Estimates, from a fitted model

ML-estimated band gap [eV]:
NaSb4N7 = 2.00
SrI1.6Br0.4 = 5.48
Cu2CdGeS0.5Se3.5 = 1.38
K1.88Cs0.12VAgSe4 = 1.45
Ta0.2TePb1.8Se = 0.35
LiLa0.42In0.58Te2 = 1.24
Ca0.04Zn0.96O = 3.28
Tl2Bi2MoCl12 = 1.86
Rb0.95Tl0.05InS2 = 3.11
NiAs1.95Sb0.05O6 = 3.58
KGeSb = 0.67
KSrPSe4 = 2.76
LiMgP0.9V0.1O4 = 4.39
AgEuPdO3 = 1.51
Na6Dy4Ga6Si3S24 = 3.28
Sr3Eu2Zr3B6Te20 = 0.70